These calculated values have been blurred a little, so none is exact.

The approximate r²SCAN (+2/0) level relative to the valence band maximum for interstitial hydrogen paired with substitutional chlorine on the sulfur site in 2H-tungsten disulfide is -0.18 eV.
The approximate HSE06 value of the acceptor ionization energy (0/−1) for interstitial hydrogen paired with a vacant silicon site in zinc-blende SiGe (an ordered alloy) is 0.49 eV.
Approximate PBE0 (−1/−3) level relative to the valence band maximum for substitutional titanium on the silicon site paired with substitutional germanium on the silicon site in β-silicon nitride (P63/m, hexagonal) (remark: Ge_Si–Ti_Si(-3) has rearranged away from the named sites; some electrons of Ge_Si–Ti_Si(-3) may be the host's own): 6.03 eV.
The entry for C on O's site next to Ca on Hf's site in monoclinic HfO2 (P21/c) records the approximate r²SCAN (−3/−4) level relative to the valence band maximum as about 3.41 eV.
The (+1/0) level relative to the valence band maximum that approximate r²SCAN assigns to substitutional magnesium on the silicon site in 4H-silicon carbide is 0.0 eV.
For N on O's site in beta-Ga2O3 (C2/m), we find the approximate PBE0 (+2/+1) level relative to the valence band maximum to be about 1.4 eV.
